1. As<sub>2</sub>MnZn<sub>8</sub> in C2/m: ML-r²SCAN plasma frequency 3.43 eV
2. BaLaAuSe3 in Pnma: ML-r2SCAN+rVV10 electron effective mass m* 0.83 m₀
3. β-W(110) on rhombohedral AgScO<sub>2</sub>(0001): ML-r2SCAN+rVV10 (remark: this method failed a lab check) ideal work of separation (W<sub>sep</sub>) 3.31 J/m^2
4. CuSb2TeIrS2 in Cc, Se on Sb's site: ML-r2SCAN with HSE06 band edges (remark: further charges may be stable) (+/0) defect level above the top of the valence band 0.77 eV
5. amorphous As4Te48Se48: ML-r2SCAN+rVV10 (remark: a learned potential made the glass) formation energy E<sub>f</sub> 0.10 eV atom⁻¹
6. cubic RbHgF<sub>3</sub>(100) on top of cubic lead telluride (100): ML-r2SCAN+rVV10 with HSE06 band edges valence band discontinuity ΔE<sub>v</sub> (positive if higher in RbHgF<sub>3</sub>) -1.95 eV
7. β-(In<sub>0.125</sub>Ga<sub>0.875</sub>)<sub>2</sub>O<sub>3</sub>/β-(Al<sub>0.375</sub>Ga<sub>0.625</sub>)<sub>2</sub>O<sub>3</sub> interface, pseudomorphic on β-Al<sub>0.75</sub>In<sub>0.25</sub>GaO<sub>3</sub>(001): an ML model of a dielectric-dependent hybrid+SOC (remark: this method failed a lab check) valence band discontinuity ΔE<sub>v</sub> (positive if higher in β-In<sub>0.25</sub>Ga<sub>1.75</sub>O<sub>3</sub>) 0.04 eV
8. AgBr<sub>6</sub>CsPu in P-31c: ML-r2SCAN+U ΔH<sub>f</sub> -1.46 eV atom⁻¹
9. In<sub>4</sub>LiP<sub>3</sub>STe in Imm2: ML-r2SCAN+rVV10 electron effective mass m* 0.132 m₀
10. NdPS in Pnma, N-for-S substitution: ML-r2SCAN with HSE06 band edges (remark: further charges may be stable; 4f levels left out) (0/-) defect level above the top of the valence band 0.38 eV
11. Sb(0001) on Sr-ended SrZrO3(101) (orthorhombic perovskite structure): ML-r2SCAN+rVV10 with HSE06 band edges barrier height Φ<sub>Bn</sub> 3.15 eV
12. Er<sub>2</sub>HfS<sub>5</sub> in Pnma: ML-r²SCAN electron effective mass m* 0.73 m₀